# Estimates from a network trained on simulations for known or invented materials (not simulated directly)

Compound; Space group; Case; Method; ΔEf [eV]
EuCd2Sb2; #164; neutral Cd-site vacancy (VCd), at the Cd-rich extreme; ML-r2SCAN+rVV10; 0.64
ScGa31O48; R3; neutral Sc vacancy, Sc-rich; ML-r2SCAN+rVV10; 13.54
YGe3N5; P213; neutral N vacancy, N-rich; ML-r2SCAN; 1.64
GeO2; #154; neutral O-site vacancy (VO), at the O-rich extreme; ML-r2SCAN+U; 3.39